Estimates from a network trained on simulations

## Fr2NaScBr6 (space group C2221)
ML-r2SCAN+U+rVV10 results
hole mass: 2.80 m_e

## LaAuOS(100) slab (space group #67)
ML-RPBE results
adsorption energy of OH by RPBE: 0.76 eV

## Ba$_{35}$MgO$_{36}$ (space group #156)
ML-hybrid DFT (HSE06) results
electronic permittivity: 3.55

## CsLi$_4$NbO$_5$ (space group #2)
ML-DFT (r2SCAN) results
electronic permittivity by r2SCAN: 3.33

## Ta8Fe (space group R-3), (2-1-13) surface
ML-DFT (r2SCAN) results
adsorption energy of H by r2SCAN: -1.12 eV

## P-3m1 NiTe2(0001) on I4/mmm Sr3Ti2O7(001)
ML-r2SCAN+rVV10 with HSE06 band edges results
remark: this method failed a lab check
electron barrier: 2.49 eV

## PbGeO4 (space group Cmmm), (010) surface, from the bulk band edges
ML-DFT (r2SCAN) results
ionization energy: 7.90 eV

## largely disordered CuHf electrode on amorphous HfSiO$_4$
ML-DFT (r2SCAN) results
remark: a learned potential made the glass
unrelaxed work of separation: 2.98 J/m²

## Fe (110) deposited on β-gallia-structured Ga$_2$O$_3$ (010)
ML-r2SCAN+rVV10 with HSE06 band edges results
electron barrier: 0.83 eV

## HfS$_2$ monolayer/PtTe
ML-r2SCAN+rVV10 with HSE06 band edges results
remark: this method failed a lab check
electron barrier: 0.28 eV

## Ra2Ti4O9F2 (space group C2/m), F vacancy
ML-DD-RSH-CAM results
remark: further charges may be stable
transition level above valence band (+1/0): 4.74 eV

## Y$_2$PdZn$_4$Ga$_3$(001) slab (space group #115)
ML-DFT (r2SCAN) results
adsorption energy of H by r2SCAN: -0.47 eV

## C$_6$H$_{10}$NMnO$_9$S (space group #2)
ML-r2SCAN+rVV10 results
shear modulus: 12.1 GPa

## MnMoO2 (space group P-1), (02-1) surface
ML-DFT (r2SCAN) results
surface energy: 1.23 J/m²

## AlGaSb (Al fraction 0.4375)/InAsP (P fraction 0.625), coherently strained to (001)-oriented GaAs
ML-HSE06 + SOC results
remark: this method failed a lab check
electron barrier from the first layer into the second: -0.36 eV

## ZnO (000$\bar{1}$) covered by RuZn$_3$
ML-DFT (r2SCAN) results
interface energy: 1.11 J/m²

## DyBi2O4Cl (space group P4/mmm)
ML-DFT (r2SCAN) results
remark: without LO-TO splitting
highest zone-center phonon: 545 cm⁻¹

## Sr solute in Mo at 750 K
ML-DFT (r2SCAN) results
free energy of segregation to grain boundaries: -2.22 eV

## Sr$_3$Bi$_2$TiO$_8$ (space group #164)
ML-DFT (r2SCAN) results
formation energy: -2.48 eV per atom

## amorphous Nb36Fe37Hf27
ML-DFT (r2SCAN) results
remark: a learned potential made the glass
density: 10.29 g/cm³

## La$_5$O$_5$(O$_2$)$_3$ (space group #8)
ML-r2SCAN+rVV10 results
bulk modulus: 98 GPa

## W3MnSi8 (space group C2/m), (201) surface
ML-RPBE results
adsorption energy of H by RPBE: -0.28 eV

## AcTiSn$_3$ (space group #194)
ML-DFT (r2SCAN) results
predicted band gap: 0.00 eV

## FeCo$_2$Os(013) slab (space group #63)
ML-DFT (r2SCAN) results
work function: 4.85 eV